Estimates, from a fitted model

Columns: ML-estimated indentation hardness [HV]; ML-estimated compression modulus [GPa]; ML-estimated average atomic volume [Å³]
HfNbTaNiZrO$_5$ | 1100 186 12.4
Tb$_2$Pt$_2$S$_7$ | 390 86 19.8
Ni$_{12}$I$_3$Si$_4$ [No. 220] | 514 82 14.9
Cu$_{0.0255}$Ni$_{0.0045}$Te$_{2.94}$As$_{1.94}$ | 150 32.3 28
Na$_{1.99}$Li$_{0.01}$Cd$_{0.83}$Fe$_{0.17}$SnS$_4$ | 150 33.5 25
V1.64Ni2.36 | 400 190 11.8
Cu$_5$Se$_3$ | 90 80 17.3
CsBi(MoO$_4$)$_2$ | 290 35.3 17.3